Estimates for ideal, clean interfaces

AgCuS (001) with a GdNbO4 (010) overlayer was studied in ML-estimated r2SCAN+rVV10, where its W_sep equals 0.59 J m⁻².

Within ML-estimated r2SCAN+rVV10, AlInP2 (100) [zincblende (110)] with a MgTe2 (110) overlayer is found to have a W_sep of 0.75 J m⁻².

I4/mmm ZrH2(112) on P41212 SiO2(001) was studied in ML-estimated r2SCAN+rVV10 (remark: this method failed a lab check: work of separation), where its W_sep equals 2.25 J m⁻².

GaAs (100) with a Sm2O2Se (01-11) overlayer was studied in ML-estimated r2SCAN+rVV10, where its W_sep equals 0.72 J m⁻².

Within ML-estimated r2SCAN+rVV10, KAuO2 (011) with a Rh2P (111) overlayer (remark: this method failed a lab check: work of separation) is found to have a W_sep of 0.97 J m⁻².

ZnSnF6 (01-12) with a MgBr2 (0001) overlayer was studied in ML-estimated r2SCAN+rVV10, where its W_sep equals 0.18 J m⁻².

Within ML-estimated r2SCAN+rVV10, Ag2GeO3 (010) with a SrSb2O6 (11-20) overlayer is found to have a W_sep of 1.45 J m⁻².

TiO2 (100) (P42/mnm) with a δ-NbN (100) overlayer was studied in ML-estimated r2SCAN+rVV10 (remark: this method failed a lab check: work of separation), where its W_sep equals 1.43 J m⁻².

Within ML-estimated r2SCAN+rVV10, Cmcm HfSi2(010) on P63/m Nb3Se4(10-10) is found to have a W_sep of 1.57 J m⁻².

P-6m2 TaN(10-11) on P-6m2 MoC(10-10) was studied in ML-estimated r2SCAN+rVV10, where its W_sep equals 5.15 J m⁻².

Nb (110) deposited on SiO2 (001) (α-cristobalite type) was studied in ML-estimated r2SCAN+rVV10 (remark: this method failed a lab check: a work of adhesion's change between two substrates), where its W_sep equals 2.85 J m⁻².

Within ML-estimated r2SCAN+rVV10, Sr3V2O8 (0001) with a GeSb2Te4 (0001) overlayer is found to have a W_sep of 0.31 J m⁻².

Within ML-estimated r2SCAN+rVV10, P4/mmm NbIr(101) on Cmcm CaAg(010) is found to have a W_sep of 2.37 J m⁻².

Within ML-estimated r2SCAN+rVV10, tetragonal PbTiO3 (100) with a PtO2 (110) overlayer is found to have a W_sep of 1.78 J m⁻².

ZrAl3 (001) with a Ta2GaC (0001) overlayer was studied in ML-estimated r2SCAN+rVV10, where its W_sep equals 4.28 J m⁻².

Within ML-estimated r2SCAN+rVV10, Sr2Nb2O7 (010) with a CuAlSe2 (110) overlayer is found to have a W_sep of 0.97 J m⁻².